Estimates, from a fitted model

Columns: ML-estimated average atomic volume [Å³ per atom]; ML-estimated microhardness [HV]
AlBr₆La: 32.3, 97
Cd₂Cl₇Co₃H₂₉N₇O₇: 10.63, 115
Cl₁₂Co₂CrO₂₄Tl₅: 18.85, 154
Cs₂O₆Se₆TaZn: 22.6, 260
Br₂Ir₂K₈O₇: 22.1, 185
CoGd₃V: 23.9, 225
AgCaSe₃Y: 24.3, 182
LuNi₂Si₂: 14.48, 663
HoRhSe₃: 20.6, 370
AuP₁₀: 20.5, 422
K2GdBr5: 33.4, 51
Y5Yb5Al12Ni4Si6: 18.61, 673
Ba2NiAs2O8: 15.44, 405
Br₂Ir₆O₁₁: 12.82, 940
In₄Mn₃: 19.33, 255
AgHfPt₄: 16.16, 522
I₆SnTl₄: 38.9, 37.6
CrS₄Sm₂: 21.4, 352
Au₂CoF₈: 14.00, 219
Rb2CuHg2Br8: 32.0, 64
Ag₃Br₆Sc: 27.4, 64
ClCuH₇N₂O₄S: 9.86, 157
BiBr₄GaTe: 33.9, 91
NbFe₀.₉Os₀.₁H₁.₉: 8.62, 829
CsO₁₀SeTaZr₂: 16.48, 578
NaCrGe2S6: 21.5, 286
IrLi₃N₆O₁₂: 11.36, 174
C10H3Br2F2IN2: 15.39, 209
Nd₂As₂H₁₇C₇O₁₇: 10.61, 197
Ba₂O₃₃Rb₄Ti₄W₇: 14.92, 571
GaLa: 27.9, 280
C₄H₆LuFO₆ (C2/m): 10.01, 241